Estimated by a model fitted to DFT

{"formula": "indium gallium zinc oxide", "sg": "P2/m", "case": "vacancy on the O sublattice paired with a Hf-on-Ga substitution, ordered alloy phase", "xc": "ML-estimated hybrid DFT (HSE06)", "binding energy (positive if they attract) (Hf_Ga(+1) + v_O(+2) → Hf_Ga–v_O(+3)) [eV]": -0.69}
{"formula": "theta-aluminum(III) oxide", "case": "Sb-on-Al substitution paired with a Be-on-Al substitution", "xc": "surrogate hybrid DFT (HSE06)", "binding energy (positive if they attract) (Be_Al(-1) + Sb_Al(0) → Be_Al–Sb_Al(-1)) [eV]": 0.32}
{"formula": "hafnon (hafnium(IV) silicate)", "case": "Cu-on-Hf substitution paired with a Cl-on-O substitution", "xc": "surrogate hybrid DFT (HSE06)", "remark": "shallow levels aren't counted", "transition level above valence band (+1/0) [eV]": 0.68}
{"formula": "indium monophosphide", "case": "Mn interstitial defect paired with a Ge-on-In substitution", "xc": "ML-predicted hybrid DFT (HSE06)", "binding energy (positive if they attract) (Fermi level at mid-gap) [eV]": -0.19}
{"formula": "zinc monoxide", "case": "vanadium interstitial defect paired with a Mo-on-Zn substitution", "xc": "surrogate hybrid DFT (HSE06)", "binding energy (positive if they attract) (Mo_Zn(+1) + vanadium_i(+1) → Mo_Zn–vanadium_i(+2)) [eV]": -0.01}
{"formula": "rock-salt titanium(IV) carbide", "case": "diffusion of C-site Re via C vacancies", "xc": "ML-predicted DFT (r2SCAN)", "migration barrier [eV]": 4.46}
{"formula": "cubic diamond (carbon)", "case": "substitutional Ti dopant paired with a substitutional Ge dopant", "xc": "estimated hybrid DFT (HSE06)", "binding energy (positive if they attract) (Fermi level at the conduction band's bottom) [eV]": -1.2}
{"formula": "monoclinic hafnium(IV) oxide", "sg": "P2₁/c", "case": "O self-interstitial paired with a Na interstitial defect", "xc": "ML-predicted hybrid DFT (HSE06)", "binding energy (positive if they attract) (Na_i(+1) + O_i(0) → Na_i–O_i(+1)) [eV]": 0.27}
{"formula": "CaF2", "sg": "Fm-3m", "case": "W on Ca's site next to a vacancy of Ca", "xc": "ML-predicted hybrid DFT (HSE06)", "binding energy (positive if they attract) (W_Ca(-1) + v_Ca(-2) → W_Ca–v_Ca(-3)) [eV]": -0.54}
{"formula": "anatase titanium(IV) oxide", "case": "diffusion of interstitial W, charge state +2", "xc": "surrogate hybrid DFT (HSE06)", "migration barrier [eV]": 1.9}
{"formula": "2H-moly disulfide", "case": "Ta-on-Mo substitution paired with a Na-on-Mo substitution", "xc": "estimated hybrid DFT (HSE06)", "binding energy (positive if they attract) (Na_Mo(-1) + Ta_Mo(-1) + h⁺ → Na_Mo–Ta_Mo(-1)) [eV]": 0.31}
{"formula": "elemental silicon", "case": "Li interstitial defect paired with a substitutional S dopant", "xc": "surrogate hybrid DFT (HSE06)", "binding energy (positive if they attract) (S_Si(0) + Li_i(+1) → S_Si–Li_i(+1)) [eV]": 0.69}